Q: What does ML-r2SCAN with HSE06 band edges give for PdCoO$_2$ in contact with Si (110) (remark: this method failed a lab check)?
A: The Schottky barrier to the conduction band is 0.19 eV.

Task: estimate the ML model of a learned potential result for a-Ta$_{0.47}$Mg$_{0.28}$Sr$_{0.25}$O$_{1.7}$.
Answer: mass per unit volume 5.90 g/cc

Task: estimate the ML-r2SCAN result for the (0 1 0) surface of Au2 Cu6 Sc1 Si4 in Immm, No. 71.
Answer: surface energy 1.16 J/m²

Task: estimate the ML-r2SCAN with HSE06's shift result for amorphous Ta54Mg25B21 oxide (remark: a learned potential made the glass; this method failed a lab check).
Answer: estimated optical band gap (Tauc) 4.89 eV

Task: estimate the ML-r2SCAN with HSE06's shift result for a-Zn$_{0.5}$Ga$_{0.25}$W$_{0.14}$Ge$_{0.11}$O$_{1.52}$ (remark: a learned potential made the glass; this method failed a lab check).
Answer: estimated optical band gap (Tauc) 3.76 eV

Task: estimate the ML-r2SCAN result for Hf1 O7 Sr3 Ti1 in I4/mmm, No. 139.
Answer: optical dielectric constant calculated with r2SCAN 4.38

Q: What does ML-r2SCAN+rVV10 with HSE06 band edges give for a Zn vacancy in Cd2 Te3 Zn1 in Cmc2$_1$, No. 36 (remark: further charges may be stable)?
A: The acceptor ionization energy (-1/0) is 0.33 eV.

Task: estimate the ML-r2SCAN+rVV10 result for a-Al$_{0.44}$Si$_{0.33}$Te$_{0.17}$S$_{0.06}$ (remark: a learned potential made the glass).
Answer: density (d) 3.64 g/cc

Q: What does ML-r2SCAN give for Ta3 V1 in R$\bar{3}$m, No. 166?
A: The bulk elastic modulus is 178 GPa.

Q: What does ML-r2SCAN give for Ag1 Al1 O8 Se2 in C2/m, No. 12?
A: The formation energy per atom is -1.15 eV per atom.

Q: What does ML-r2SCAN give for B2 Ir13 in P$\bar{1}$, No. 2?
A: The bulk elastic modulus is 332 GPa.

Q: What does ML-r2SCAN+rVV10 give for amorphous S18Te82 (remark: a learned potential made the glass)?
A: The density (d) is 5.32 g/cc.